Calculated results with some random noise added

{"formula": "polar orthorhombic hafnia", "sg": "Pca21", "case": "tantalum-hydrogen pair (Ta_Hf–H_i)", "xc": "approximate HSE06 hybrid DFT", "remark": "some electrons of Ta_Hf–H_i(-5) may be the host's own", "(5-/3-) defect level below the bottom of the conduction band [eV]": -0.1}
{"formula": "alpha-Al2O3", "sg": "R-3c", "case": "C on O's site next to Ga on Al's site", "xc": "approximate HSE06 hybrid DFT", "(2+/3+) defect level below the bottom of the conduction band [eV]": 6.24}